crystal & space group & functional & remark & result \\
\hline
hexagonal V₄C₂SbS & P6̄m2 & ML-r2SCAN & - & ε″ (interband, 1.25 eV) 37.3 \\
monoclinic CaLa₈Nb₂ & C2/m & ML-r2SCAN & - & ωp,min 1.91 eV \\
tetragonal Ca₃Ti₃Ga₂Co₃Cu₈ & P4mm & ML-r2SCAN & - & optical dielectric constant (real part, 633 nm) -0.9 \\
monoclinic Zr₃₆Ta₁₆Pd₃Pt & P2₁/c & ML-r2SCAN & - & reflectance at a wavelength of 650 nm 61.0 % \\
triclinic Na₃ZrSc₂NbAg₂S₁₀ & P1̄ & ML-r2SCAN & - & wavenumber of the most intense infrared band 173 1/cm \\
Nb₃Pt on an aluminum nitride (0001) substrate & - & ML-r2SCAN with HSE06 band edges & this method failed a lab check & p-type barrier height 2.94 eV \\
hexagonal TaW₂B₆ & P6/mmm & ML-r2SCAN & - & ε″ (interband, 1.5 eV) 23.9 \\
NaFeScF6 & P42nm & ML-r2SCAN+U & - & me* along c 18.5 mₑ \\
tetragonal Rb₅In₄I₉ & P4/mmm & ML-r2SCAN+SOC & - & spin splitting ΔEVB 0.00 meV \\
orthorhombic ZrVMn & Imma & ML-r2SCAN & - & TCW -1298 K \\
monoclinic Nb₂N₅ & P2 & ML-r2SCAN & - & ε″ (interband, 5 eV) 8.44 \\
tetragonal NaInSn₂Sb₄ & I4̄ & ML-r2SCAN & - & estimated band gap with SOC 0.07 eV \\
orthorhombic BaAg₃In₃ & Pmmn & ML-r2SCAN & - & spin-orbit-corrected cohesive energy E_coh 2.84 eV/atom \\
tetragonal Zr₃Mn₂Al₄HgPd₂ & P4/mmm & ML-r2SCAN & - & lowest bare plasma energy over all polarisations 2.01 eV \\
orthorhombic KGaSnTe₃ & Cmcm & ML-r2SCAN+rVV10 & - & resistivity scaling figure of merit ρλ for the best axis 152 ×10⁻¹⁶ Ω m² \\
tetragonal MnNiRhZn & I4̄m2 & ML-r2SCAN & - & CIE 1976 lightness 82.5 \\